crystal, symmetry, case, functional, remark, result
Zr3FeAl3Y2, P2/m, -, ML-DFT-r2SCAN, -, 13 component of the elastic stiffness tensor in Voigt notation 56 GPa
AgCuTiS3, P21/m, F on S's site, ML-DFT-HSE06, further charges may be stable, charge-state transition level (+1/0) under the CBM 0.12 eV
La2AlCu2Ge, Pm, -, ML-DFT-r2SCAN, -, 13 component of the elastic stiffness tensor in Voigt notation 51 GPa
Sr2RuPtO6, P2_1/c, -, ML-DFT-r2SCAN, -, lattice vibrational free energy at 298 K 24 meV/atom
ZnNiRhO4, Imma, -, ML-r2SCAN+U, "probably metallic, and in good metals electrons carry most of the heat", minimum lattice thermal conductivity 1.42 W m-1 K-1
K5Cu5S4Cl6, R-3m, -, ML-r2SCAN+rVV10 shifted to the HSE06 gap, -, ideal solar cell efficiency for a 0.5 μm thick absorber with direct absorption only 15.5 %
MgSi4Rh5, P4/mmm, -, ML-DFT-r2SCAN, -, solar absorptance at zero transmittance 44.8 %
Sr12Bi4N3Sn, Im-3m, -, ML-r2SCAN+rVV10, -, Poisson's ratio (μ) 0.197
Ag4Zr2Ge3O12, R-3c, -, ML-DFT-r2SCAN, -, VB1–VB2 splitting 0.000 eV
Li2SAl3, Pmm2, -, ML-DFT-r2SCAN, -, R(450 nm) 54.9 %
Gd5TcTeO12(113) surface, P4/mmm, -, ML-DFT-r2SCAN, -, mean in-plane tensile surface stress 1.07 N/m
Bi2RhAu3O9, R-3c, -, ML-DFT-r2SCAN, -, lattice vibrational free energy at 600 K -86 meV/atom
Cu6Sn2GeBiIr6, P4/mbm, -, ML-DFT-r2SCAN, -, ρ·λ 19.5 ×10⁻¹⁶ Ω m²
Ti6MnOs17Ga8, I4mm, -, ML-DFT-r2SCAN, -, magnitude of the spin polarisation P at the Fermi energy 1.1 %
GaGeS3, P-31m, -, ML-r2SCAN+rVV10 and r2SCAN, -, highest infrared intensity among the vibrational modes 794 km/mol
SrCrP2O7, P2_1/c, -, ML-r2SCAN+U, -, energy of the next same-spin conduction band above the lowest conduction band 0.00 eV